formula & functional & remark & predicted Tauc gap energy ET [eV] \\
\hline
amorphous Al2O3–SiO2–TiO2 (22 mol% Al2O3, 41.5 mol% SiO2, 36.6 mol% TiO2) & ML-r2SCAN with HSE06's shift & a learned potential made the glass; this method failed a lab check & 4.45 \\
amorphous Ge40Te34Sb26 & ML-r2SCAN with HSE06's shift & a learned potential made the glass; this method failed a lab check & 0.30 \\